Machine-learning estimates, not calculations

ML-r2SCAN+rVV10 gives cubic BaZrO3(110) covered by tetragonal ZnGeAs2(101) a work of separation (WoS) of 0.8 J m⁻².
ML-r2SCAN+rVV10 predicts that P63/mmc Cr2AlC(10-10) on P-4m2 AlGaAs2(100) [zincblende (110)] (remark: this method failed a lab check: work of separation) has a work of separation (WoS) of 1.15 J m⁻².
ML-r2SCAN+rVV10 predicts that R-3m Y2C(0001) on C2/c Ta6S(10-1) has a work of separation (WoS) of 2.36 J m⁻².
ML-r2SCAN+rVV10 predicts that cubic ZrRh3(100) covered by NiAs-type RhTe(10-10) has a work of separation (WoS) of 2.81 J m⁻².
ML-r2SCAN+rVV10 gives tetragonal PbTiO3(100) covered by tetragonal Th2N2Te(101) a work of separation (WoS) of 2.01 J m⁻².
ML-r2SCAN+rVV10 predicts that I4/mcm Cr5B3(001) on I4/mcm AgAuF4(100) (remark: this method failed a lab check: work of separation) has a work of separation (WoS) of 4.64 J m⁻².
ML-r2SCAN+rVV10 gives tetragonal ZnGa2Te4(100) covered by cubic YIr2(100) (remark: this method failed a lab check: work of separation) a work of separation (WoS) of 2.16 J m⁻².
ML-r2SCAN+rVV10 predicts that hexagonal Zr3Al3C5(0001) covered by cubic Fe(110) has a work of separation (WoS) of 3.14 J m⁻².